# Estimates from a network trained on simulations for materials that may not exist

[ML-r²SCAN] rhombohedral RhHgF6 in R-3: vib. free energy (50 K) = 47.5 meV/atom
[ML-r2SCAN+rVV10 shifted to the HSE06 gap] trigonal ReLiNaBr6 in P-31c: direct absorption onset at α = 10 μm⁻¹ = 3.03 eV